Ag2ZrI5Br (I4mm); ML-r²SCAN+rVV10 shifted to the HSE06 gap; ordinary-ray index of refraction at a wavelength of 589 nm: 2.66
Sn₁₃H₉ClCu₂N₄ (P-1, No. 2); ML-r²SCAN+rVV10; electron density-of-states effective mass: 1.37 mₑ
Ba₂LaPaAs₄ (P2/m, No. 10); ML-HSE06; estimated minimum direct band gap: 0.63 eV
Mn₁₁Si₅ (Amm2, No. 38); ML-r2SCAN; g(E_F): 0.513 per eV per atom
Gd₃BeCrS₇ (P6₃, No. 173); ML-r²SCAN and HSE06; maximum longitudinal piezoelectric coefficient d_33*: 8.4 pC/N
Ca₃Rh₂ (R-3c, No. 167); ML-r2SCAN; ε_2 at 0.75 eV excluding the intraband (Drude) term: 29.5
La2Cu8Ge (Amm2); ML-r2SCAN; g(E_F): 0.459 per eV per atom
SrZnGa₃ (I4mm, No. 107); ML-r2SCAN; mean sound speed: 2.82 km s⁻¹
La₆Al₂Ga₃CuSi₂Ge (Amm2, No. 38); ML-r2SCAN; plasmonic FOM (−Re ε/Im ε) at 633 nm: 0.01
CaNbSbO6 (P-31c); ML-r²SCAN shifted to the HSE06 gap; refractive index at 589 nm: 2.00
MgFe₈Co₂Ni (P4/nmm, No. 129); ML-r2SCAN; largest local moment: 2.98 μ_B
BiCu₂SbS₄ (Pmn2₁, No. 31); ML-HSE06; estimated minimum direct band gap: 1.54 eV